Machine-learning estimates, not calculations

formula, space group, case, method, migration barrier [eV]
HfO2, Pca21, "vacancy-mediated N diffusion, polar orthorhombic, on O's site, paired with a vacancy of O, charge -1", ML-r2SCAN, 2.88